{"formula": "Ta3V6Mo3W4", "sg": "P4/mbm", "xc": "ML-r²SCAN", "estimated band gap [eV]": 0.00}
{"formula": "Ga3Te2", "sg": "R-3m", "xc": "ML-r2SCAN+rVV10", "estimated band gap [eV]": 0.00}